# Values estimated by a neural network for materials that may not exist (not calculations)

Zn(0001) on Pb-ended PbTiO3(100) (tetragonal perovskite structure) | ML-r2SCAN+rVV10 with HSE06 band edges | n-type Schottky barrier height: 1.26 eV